a BiW/amorphous HfO2 gate stack was studied in ML-DFT (r2SCAN) (remark: a learned potential made the glass), where its unrelaxed work of adhesion equals 0.20 J/m^2.

melt-quenched amorphous Te44As33Si18Sb5 was studied in ML-hybrid DFT (HSE06) (remark: a learned potential made the glass), where its predicted gap without tail states equals 1.59 eV.

Within ML-r²SCAN on a learned potential's paths, interstitial Sc diffusion in monoclinic CsSc2Zr2N5 [#11] (ion charge: 2, path: the easiest) is found to have an activation energy for migration of 1.63 eV.

Within ML-r²SCAN with HSE06's shift, melt-quenched amorphous Sn66Se21Si13 (remark: a learned potential made the glass; this method failed a lab check) is found to have a predicted Tauc-plot optical bandgap of 0.27 eV.